Surrogate-model predictions for known or invented materials (not first-principles results)

Calculations on the BaCaMgAs2(132) surface (space group No. 36) with ML-r2SCAN+rVV10 yield a surface energy σ of 0.88 J m⁻².
With ML-r2SCAN+rVV10, we obtain for Fd-3m ZrW2(100) on Fm-3m TaN(100) (remark: this method failed a lab check) a work of separation of 4.07 J m⁻².
With ML-r²SCAN, we obtain for a neutral missing O atom in Mg15OsSi16O48 (space group No. 8) (O-rich conditions) a defect formation enthalpy ΔHf of 4.96 eV.
Calculations on the Y6Sn5Ag(001) surface (space group No. 11) with ML-r²SCAN yield a workfunction of 3.46 eV.
Calculations on a CuAu(101) coating on Sr-ended orthorhombic perovskite-structured SrSnO3(010) with ML-r2SCAN+rVV10 with HSE06 band edges yield an electron Schottky barrier of 0.96 eV.
With ML-HSE, we obtain for As3H5F5O2P (space group No. 14) a predicted bandgap of 5.61 eV.
With ML-r²SCAN, we obtain for Sr2Pt3AgGe4 (space group Cmmm) a plasma energy of 4.61 eV.
Calculations on Ba35BeO36 (space group No. 156) with ML-r²SCAN yield an isotopically pure average lattice thermal conductivity at 300 K (r2SCAN, BTE) of 1.23 W/m·K.
Calculations on LaLuO3/La0.5Y0.5Al0.75Sc0.25O3, coherently strained to (001)-oriented SrHf0.75Ti0.25O3 with an ML model of a dielectric-dependent hybrid with spin–orbit coupling (remark: this method failed a lab check) yield an electron barrier from the first layer into the second layer of -0.42 eV.
With ML-r2SCAN+rVV10 with HSE06 band edges, we obtain for the ML ZrS2/Au(100) interface (remark: this method failed a lab check) an electron Schottky barrier of 0.36 eV.
Calculations on Ra2ZnUO6 (space group P21) with ML-GGA-PBEsol yield a bulk modulus B0 of 94 GPa.
Calculations on gallium-germanium-arsenic-selenium-sulfur glass (11 at.% Ga, 6 at.% Ge, 24 at.% As, 43 at.% Se and 16 at.% S) with ML-HSE (remark: a learned potential made the glass) yield a predicted electronic band gap ignoring tail states of 2.23 eV.
Calculations on amorphous B46N40C10H4 at 3.013 g/cm³ with ML-r2SCAN+rVV10 (remark: a learned potential made the glass) yield an energy of formation ΔEf of -0.62 eV atom⁻¹.
With ML-HSE06 with spin–orbit coupling, we obtain for SiGe (Ge content 75%)/InGaP (In content 37.5%), coherently strained to (110)-oriented Si0.875Sn0.125 (remark: this method failed a lab check) an electron barrier from the first layer into the second layer of 0.21 eV.
Calculations on amorphous La61Si29Li10 oxynitride with 32% N with ML-r2SCAN with HSE06's shift (remark: a learned potential made the glass; this method failed a lab check) yield a predicted band gap energy by the Tauc method of 3.64 eV.
With ML-r²SCAN, we obtain for Fe5Pd (space group No. 65) an electron-phonon resistivity at 300 K of 6.4 μΩ·cm.
With ML-r²SCAN, we obtain for LiMnH4P4O14 (space group No. 2) (remark: without LO-TO splitting) a highest Γ-point phonon frequency of 3332 cm^-1.
Calculations on Na2CdS2 (space group No. 72) with ML-r²SCAN yield a low-frequency dielectric constant of 10.8.
With ML-r2SCAN with HSE06 band edges, we obtain for a S atom occupying a N lattice site in SrHfN2 (space group No. 166) (remark: further charges may be stable) a (-/0) level relative to the valence band maximum of 1.55 eV.
With ML-HSE, we obtain for CsRbLaSbSe2S2 (space group Pnma) a predicted bandgap of 2.34 eV.
With ML-r²SCAN, we obtain for TiNb4C5 (space group No. 166) a modulus of rigidity (G) of 209 GPa.
Calculations on In0.75Ga0.25As0.8125Sb0.1875/GaAsSb (Sb content 75%), coherently strained to (110)-oriented AlSb with ML-HSE06 with spin–orbit coupling (remark: this method failed a lab check) yield an electron barrier from the first layer into the second layer of 0.45 eV.
Calculations on Li2S5O16 (space group No. 1) (temperature: 300) with ML-r²SCAN yield an isotopically pure average lattice thermal conductivity at 300 K (r2SCAN, BTE) of 0.83 W/m·K.
With ML-rev-vdW-DF2, we obtain for BeCu4Ni3Se8 (space group No. 8) a predicted bandgap of 0.00 eV.